Machine-learning estimates, not calculations

tetragonal SrTiO3, one Na atom in place of a host Sr atom as a nearest neighbour of C on the O sublattice | estimated HSE06 | binding energy (positive if they attract) (between neutral defects): 2.36 eV
quartz-type GeO2, S_O substitution paired with a nickel interstitial | estimated HSE06 | neutral-state association energy: 0.3 eV
2H-MoS2 (P63/mmc), Ba_Mo-Ni_i complex | ML-HSE06 | binding energy at E_F = the conduction band's bottom: 0.37 eV
diamond cubic Si (Fd-3m), Te on Si's site next to vanadium (V, which isn't a vacancy) on Si's site | ML-DFT-HSE06 | binding energy (positive if they attract) (Fermi level at the valence band's top): 0.22 eV
alpha-Al2O3 (R-3c), Sr in place of one Al atom paired with Ta in place of one Al atom | surrogate HSE06 | fixed-charge binding energy (q = +1): 1.22 eV
cubic Y2O3 (Ia-3), Mn_Y-Na_i complex | ML-HSE06 | binding energy (positive if they attract) (Mn_Y(+1) + Na_i(+1) → Mn_Y–Na_i(+2)): 0.11 eV
monoclinic ZrO2, Si on O's site next to Sn on Zr's site | ML-predicted HSE06 | binding energy for Si_O(+2) + Sn_Zr(0) → Si_O–Sn_Zr(+2): 1.5 eV
wurtzite AlN, Li atom at an interstitial site beside B substituting for Al | ML-HSE06 | binding energy for all-neutral constituents: 0.68 eV
wurtzite ZnO, Hf_Zn-Fe_i complex | surrogate HSE06 | binding energy (positive if they attract) (Hf_Zn(+2) + Fe_i(+2) → Hf_Zn–Fe_i(+4)): -1.73 eV
ZB GaAs, complex of substitutional fluorine on the arsenic sublattice and a P_As substitution | estimated HSE06 | binding energy for F_As(-2) + P_As(0) → F_As–P_As(-2): 0.34 eV
diamond-cubic Ge, substitutional Ga on the Ge site with F occupying one Ge site as its nearest neighbour | ML-predicted HSE06 | pair binding energy at total charge 0: 1.08 eV
zinc-blende InP, C-on-P substitution immediately neighbouring Mn occupying one In site | estimated HSE06 | binding energy for all-neutral constituents: 0.7 eV
wurtzite GaN, F_N-Nb_Ga pair | ML-HSE06 | binding energy (positive if they attract) (F_N(+2) + Nb_Ga(0) → F_N–Nb_Ga(+2)): 0.51 eV
Hf0.5Zr0.5O2 in hafnia's polar orthorhombic form, with Hf and Zr in alternate (001) planes, nearest-neighbour configuration of W occupying one Hf site and interstitial Fe | ML-estimated HSE06 | binding energy of the +6 complex: -0.79 eV
4H-SiC, F on the C site next to a C_i interstitial | estimated HSE06 | binding energy for all-neutral constituents: 4.99 eV
2H-WS2 (P63/mmc), substitutional N on the S sublattice beside Al substituting for W | ML-HSE06 | binding energy evaluated at the conduction band's bottom: -1.31 eV